Surrogate-model predictions

2H-AlN, Li_Al substitutional defect with Mn on the Al sublattice as its nearest neighbour; estimated HSE06; binding energy, neutral complex from neutral partners: 1.6 eV
θ-Al2O3 in C2/m, single Mg atom replacing Al adjacent to Be on the Al sublattice; ML-estimated HSE06 (remark: shallow levels aren't counted); position of the -1/-2 level above the VBM: 1.74 eV
ZrO2, K_int, q = +1, tetragonal; estimated r2SCAN; migration barrier: 1.71 eV
zinc-blende GaAs, empty As lattice site and the Cr_i defect side by side; surrogate HSE06; binding energy (positive if they attract) (v_As(+1) + Cr_i(+1) → v_As–Cr_i(+2)): 0.87 eV
Ge-I, complex of an Ag atom occupying a Ge site and Cd on the Ge site; ML-HSE06 (remark: shallow levels aren't counted); (-2/-3) level measured from the valence band maximum: 0.71 eV
diamond, V_C defect as a nearest neighbour of Zr on the C sublattice; surrogate HSE06 (remark: shallow levels aren't counted); +2/+1 ionization level above the VBM: 0.01 eV
bixbyite In2O3, complex of C on the In site and P at an In site; ML-HSE06; defect-pair binding energy for C_In(+1) + P_In(+2) → C_In–P_In(+3): 0.87 eV
zinc-blende AlAs, Nb_Al-Nb_Al pair; ML-HSE06; complex binding energy with E_F at mid-gap: 0.33 eV
wurtzite GaN, yttrium in place of one gallium atom beside phosphorus on the gallium site; ML-estimated HSE06; defect-pair binding energy for P_Ga(0) + Y_Ga(0) → P_Ga–Y_Ga(0): 0.54 eV
ZnO, 0 state of Zn-site Ge with an adjacent Zn vacancy, wurtzite; ML-predicted r2SCAN; rate-limiting migration barrier: 1.69 eV
2H-WS2 in P63/mmc, first-neighbour pair formed by the Be-on-W substitution and the Cr interstitial; ML-estimated HSE06 (remark: shallow levels aren't counted); location of ε(-1/-2) above the valence band edge: 1.44 eV
zinc-blende CdTe, extra Fe atom between lattice sites as a nearest neighbour of an extra Cu atom between lattice sites; estimated HSE06; binding energy (positive if they attract) (between neutral defects): 0.21 eV
bulk 2H-WSe2, nearest-neighbour configuration of Ag at a site normally held by W and an interstitial Ni atom; ML-HSE06; reaction energy gain for Ag_W(0) + Ni_i(+1) → Ag_W–Ni_i(+1): 0.51 eV
fluorite CaF2, Pt_int(+1); estimated r2SCAN; kinetic barrier to long-range diffusion: 1.74 eV
zircon, ZrSiO4, nearest-neighbor pair of Ti substituting for Si and Sc at a Si site; ML-HSE06 (remark: shallow levels aren't counted); -1/-2 ionization level above the VBM: 5.42 eV
wurtzite BeO, As atom at an interstitial site carrying total charge -1; ML-HSE06; migration energy: 1.27 eV
diamond cubic Si, complex of silver substituting for silicon and a nitrogen atom occupying a silicon site; ML-HSE06; binding energy (positive if they attract) (Ag_Si(0) + N_Si(+1) → Ag_Si–N_Si(+1)): 1.61 eV
cubic BAs in F-43m, nearest-neighbor pair of a Ca atom occupying a B site and substitutional Be on the B sublattice; ML-predicted HSE06; pair binding energy (Be_B(-1) + Ca_B(-1) → Be_B–Ca_B(-2)): -0.43 eV
rock-salt MgO, nearest-neighbor pair of Cl in place of one O atom and Be substituting for Mg; surrogate HSE06; binding energy (positive if they attract) (Be_Mg(0) + Cl_O(+1) → Be_Mg–Cl_O(+1)): 1.04 eV
β-Ga2O3, Se on interstitial sites in charge state 0; surrogate HSE06; long-range migration barrier: 0.42 eV
argutite (GeO2), Ga on the Ge sublattice and the S-on-O substitution side by side; ML-predicted HSE06 (remark: shallow levels aren't counted); E_C − ε(0/-1): 2.36 eV
cubic BN, As on the N site next to an extra, interstitial C atom; ML-estimated HSE06; binding energy (attraction positive) for As_N(0) + C_i(+2) → As_N–C_i(+2): 1.19 eV
Hf0.5Zr0.5O2 in hafnia's polar orthorhombic form, with Hf and Zr in alternate (001) planes, nearest-neighbor pair of a vacant Hf site and Fe in place of one Zr atom; estimated HSE06; complex binding energy for total charge +1: 0.51 eV
zinc-blende InP, one Zn atom in place of a host In atom adjacent to Sr occupying one In site; ML-estimated HSE06 (remark: shallow levels aren't counted); (0/-2) level measured from the valence band maximum: 0.43 eV
HfSiO4 in I41/amd, Ag_Hf-Si_Hf pair; ML-predicted HSE06; binding energy (positive if they attract) (Ag_Hf(-2) + Si_Hf(0) → Ag_Hf–Si_Hf(-2)): 0.65 eV
monoclinic HfO2, 1NN complex of Nb at a site normally held by Hf with the Se_O substitutional defect; estimated HSE06 (remark: shallow levels aren't counted); depth of the +5/+3 level below the CBM: 4.73 eV
hexagonal La2O3, S at a site normally held by O and S substituting for O side by side; ML-predicted HSE06 (remark: shallow levels aren't counted); ε(0/-2) above the valence band maximum: 5.23 eV
TiO2 in P42/mnm, I migration by the vacancy mechanism, rutile, on O's site, paired with a vacancy of O, charge +1; ML-estimated r2SCAN; migration energy: 2.86 eV
β-Si3N4, nearest-neighbor pair of interstitial Li and an As_Si substitution; surrogate HSE06 (remark: shallow levels aren't counted); transition level above valence band (0/-2): 4.42 eV
Sc2O3, substitutional F on the O sublattice diffusing with a O vacancy carrying total charge +1, bixbyite; ML-r2SCAN; diffusion barrier: 2.21 eV
4H-SiC, pair made of an Al substitutional on Si and an interstitial vanadium atom; estimated DFT-HSE06 (remark: shallow levels aren't counted); (+/2+) double donor level above the valence band: 1.06 eV
InGaZnO4 in P2/m, Nb on Zn's site next to Si on Ga's site, an ordered alloy; ML-estimated HSE06; binding energy (positive if they attract) (Nb_Zn(+1) + Si_Ga(+1) → Nb_Zn–Si_Ga(+2)): -0.19 eV